Task: estimate the ML-DFT-r2SCAN result for a TiS/AlGaSb2 (110) stack.
Answer: interfacial energy 0.86 J m-2

Task: estimate the ML-r2SCAN+rVV10 result for a-Si21.9Zn14.2B2.3O61.5 (remark: a learned potential made the glass).
Answer: formation energy relative to the pure elements -2.52 eV per atom

Task: estimate the ML-r2SCAN, quasi-harmonic to first order result for lanthanum silver bismuth sulfide (La3Ag20BiS16) (space group Immm, orthorhombic).
Answer: r²SCAN orientation-averaged coefficient of linear thermal expansion at 300 K 15.1 ×10⁻⁶ K⁻¹

Task: estimate the ML-DFT-r2SCAN result for Hg2SbO3F (space group P63cm, hexagonal).
Answer: low-frequency dielectric constant 11.4

Q: What does ML-r2SCAN+rVV10 give for ordered Al1.5In2Ga1.5TlO6 (space group Cc, monoclinic)?
A: The formation energy from the elements is -2.03 eV per atom.

Q: What does ML-DFT-r2SCAN give for the (100) surface of Y2Ni2Zn (space group Immm)?
A: The work function Φ is 2.95 eV.

Task: estimate the ML-DFT-r2SCAN result for Ca2Mg3Ti2GaIr5 (space group P4/mmm, tetragonal).
Answer: predicted electronic band gap 0.00 eV

Task: estimate the ML-DFT-r2SCAN result for beryllium cobalt oxide (Be3Co5O2) (space group Pbam, orthorhombic).
Answer: formation energy from the elements -0.74 eV per atom

Task: estimate the ML-DFT-r2SCAN result for the (211) surface of intermetallic Nb3Al (space group Fm-3m, cubic).
Answer: E_surf 2.23 J m-2

Task: estimate the ML-r2SCAN with HSE06 band edges result for interstitial Ba in KBaOsO4 (space group I4mm) (remark: further charges may be stable).
Answer: (0/+) defect level above the top of the valence band 2.05 eV

Task: estimate the ML model of the study of adsorption in HSE06 (starting from r2SCAN's structures) result for the (110) surface of Fe4BBi2 (space group I4/mcm, tetragonal).
Answer: DFT-HSE06 adsorption energy of atomic oxygen 0.52 eV

Q: What does ML-r2SCAN+rVV10 give for amorphous antimony-selenium-sulfur (44 at.% Sb, 8 at.% Se and 48 at.% S) (remark: a learned potential made the glass)?
A: The Young's modulus is 19.8 GPa.

Q: What does ML-DFT-r2SCAN give for a-Y17.6Si16.5Sc2.6O63.3 (remark: a learned potential made the glass)?
A: The predicted band gap including tail states is 4.58 eV.

Task: estimate the ML-r2SCAN+rVV10 result for ordered InAs0.8P0.2 (space group I-4, tetragonal).
Answer: effective mass of a hole (m*_h) 0.45 mₑ

Q: What does ML-DFT-r2SCAN give for a BaHf gate electrode on a-SiO2 (remark: a learned potential made the glass; this method failed a lab check)?
A: The eWF is 2.79 eV.

Q: What does ML-r2SCAN with hybrid band edges give for amorphous Lu0.9Hf0.1O1.55 on Si (remark: a learned potential made the glass; this method failed a lab check)?
A: The conduction band discontinuity (Lu0.9Hf0.1O1.55 relative to Si) is 1.67 eV.

Q: What does ML-DFT-r2SCAN give for a neutral oxygen monovacancy in FrUSbO6 (space group Imma, orthorhombic) (O-rich regime)?
A: The defect formation enthalpy ΔH_f is 3.04 eV.

Q: What does ML-DFT-r2SCAN give for a dilute Mo solute in Zr (space group P6/mmm)?
A: The ΔH_sol (elemental solute reference) is 1.12 eV.

Q: What does ML-r2SCAN+U give for the (001) surface of cerium nickel fluoride (CeNi2F8) (space group C2/m, monoclinic) (from the bulk band edges)?
A: The IP is 8.56 eV.

Q: What does ML-DFT-r2SCAN give for amorphous Y51Al26As23 oxide (remark: a learned potential made the glass)?
A: The predicted band gap including tail states is 3.96 eV.

Q: What does ML-DFT-r2SCAN give for sodium cadmium uranium nitride (Na4CdU3N8) (space group R-3m, rhombohedral)?
A: The high-frequency dielectric constant ε_∞ (r2SCAN) is 7.11.

Q: What does ML-r2SCAN+rVV10 give for the (111) surface of lithium thallium gallium oxide (Li9Tl3Ga8O23) (space group Pn-3, cubic) (from the bulk band edges)?
A: The IP is 6.14 eV.

Q: What does ML-r2SCAN+rVV10 give for Sc(IO3)2·4H2O (space group P21/c, monoclinic)?
A: The average electron effective mass is 5.2 mₑ.

Q: What does ML-DFT-r2SCAN give for Y4AlIn2Ge3Ru10 (space group Cmmm, orthorhombic)?
A: The shear modulus of elasticity is 73 GPa.